# Surrogate-model predictions for materials that may not exist

Q: What does ML-r2SCAN with HSE06 band edges give for ScRh on diamond(111) (remark: this method failed a lab check)?
A: The electron Schottky barrier is 4.11 eV.

Task: estimate the ML-r2SCAN result for CoIr(010) (#12).
Answer: nitrogen adsorption energy calculated with the r²SCAN functional -0.66 eV